Estimates, from a fitted model

The ML-estimated melting point of BrS2, for what it's worth, is 290 K.
Likewise, AuEuSn3 possesses an ML-estimated melting point of 619 K.
pretty sure the ML-estimated melting point of BaCu2Sn2 is 1218 K
Re: ML-estimated melting point of stibane (SbH3)
It's 228 K.
Keep in mind that the ML-estimated melting point T_m of NaO2Sm is 2200 kelvins.